Estimates, from a fitted model

Each compound, then its ML-estimated coefficient of linear thermal expansion [10⁻⁶/K]
AlCoO3: 7.4
Y0.04In0.96N: 4.7
Ni2FeH6: 17
Ti5P3: 11
Ho4V2Ni3O7: 11
LiAlS2: 9
Eu3InO6: 9
Pt2B (Fddd): 8